- ReFeSi in Ama2: ML-DFT (r2SCAN) shear modulus 121 GPa
- LuCu2Pd3Se6 in P-4m2, no. 115: ML-DFT (r2SCAN) phonon-limited resistivity at 300 K 92 μΩ cm